# Estimates from a network trained on simulations for materials that may not exist (not calculations)

ML-DFT-r2SCAN gives a neutral vacancy on the Tc sublattice in technetium cobalt germanide (TcCo2Ge3) [P4/mmm, tetragonal] (in the technetium-rich limit) an energy of formation of 0.20 eV. ML-r2SCAN+U+rVV10 predicts that thallium magnesium lithium bromide (TlMgLiBr6) [C2, monoclinic] has a mh* of 2.12 m_0. ML-r2SCAN+rVV10 predicts that monolayer InSe on Bi(01-12) has an unrelaxed work of adhesion of 0.29 J m⁻². ML-r2SCAN+rVV10 predicts that the monolayer WSe2/Cu(110) interface has an unrelaxed work of adhesion of 0.89 J m⁻². ML-r2SCAN+rVV10 gives P-421m BaTe3(100) on Pnnm RuP2(101) (remark: this method failed a lab check) a work of separation of 1.23 J m⁻². ML-r2SCAN+U and HSE06 predicts that hafnium tantalum oxide (HfTaO4) [P2/c, monoclinic] has an ε_inf of 5.33. ML-r2SCAN+rVV10 gives AuBa2TeSe5 [Cmc21, orthorhombic] a bulk modulus of 37.5 GPa. ML-r2SCAN+U+rVV10 predicts that Cu2CoCaSe2O9 [R-3, rhombohedral] has a formation energy from the elements of -1.23 eV/atom. ML-r2SCAN+rVV10 gives pyrochlore Bi2Ru2O7(111)/rhombohedral NaTlO2(10-11) (remark: this method failed a lab check) a work of separation of 1.26 J m⁻². ML-r2SCAN+rVV10 gives the monolayer WSSe (S side down)/Ti2CCl2 interface an unrelaxed work of adhesion of 0.29 J m⁻². ML-DFT-HSE06 predicts that BaLi9B3P2S7 [Cc] has an ε_inf of 4.21. ML-r2SCAN+rVV10 with HSE06 band edges gives the monolayer Bi2Te3/ZrC(100) interface (remark: this method failed a lab check) an n-SBH of -0.75 eV.